Approximate values from a learned model for possibly hypothetical materials (not first-principles results).

| formula | symmetry | case | method | γ_surf [J m-2] |
|---|---|---|---|---|
| CaMn4Al6Si2 | Immm, No. 71 | (010) slab | ML-r²SCAN | 1.37 |